Machine-learning estimates, not calculations

crystal, method, remark, work of separation [J/m²]
Pt(111) coating on MnP-type PtSi(011), ML-predicted r²SCAN+rVV10, "this method has passed no lab check, and failed one on pairs that react", 3.6